Read every value below as a machine-learned estimate of what the stated method would give, not as a calculation or measurement. Some random noise has been added.

At the ML-HSE06 level, the binding energy for an interstitial Hf atom and one Fe atom in an interstitial position in adjacent positions in the SiGe lattice (remark: all defects neutral) is 1.7 eV.
We consider the K(110)/TiC(110) (rock salt structure) interface after the addition of 7.6e14 S atoms per square centimetre (remark: this method has passed no lab check, and failed one on pairs that react), for which the ML-r2SCAN+rVV10 relaxed work of adhesion is about 1.33 J/m2.
The entry for an interface holding Mn at 2.3 atoms per nm² between Rh(001) and LaPO4(010) (monazite structure) (remark: this method failed a lab check: a work of adhesion's change between two substrates) records the ML-r2SCAN+rVV10 work of adhesion (energy per area to part the interface into relaxed surfaces, leaving the impurity where the energy is lower) as about 1.0 J/m².
Entry for an extra Cr atom between lattice sites at the ZrW2 (relaxed from COD 1540828)/Si(001) interface (remark: an idealized interface): ML-r2SCAN segregation energy (energy change on moving the dopant from inside the semiconductor to its most stable interface site) = -2.2 eV.
